{"formula": "NaLuS2(10-14) [R-3m]/BaO2(110) [I4/mmm] junction", "xc": "ML-r2SCAN+rVV10 with HSE06 band edges", "valence band offset E_v(NaLuS2) − E_v(BaO2) [eV]": 1.19}
{"formula": "Cu(001) on top of monazite-structured LaPO4(001)", "xc": "ML-r2SCAN+rVV10 with HSE06 band edges", "Schottky barrier to the conduction band [eV]": 3.05}
{"formula": "Ni2NbAl(221)", "sg": "Cmcm", "xc": "ML-r²SCAN", "work function Φ [eV]": 4.49}
{"formula": "Ruddlesden–Popper SrPr2Al2O7", "xc": "ML-r2SCAN+rVV10", "valence-band hole effective mass [m_e]": 1.70}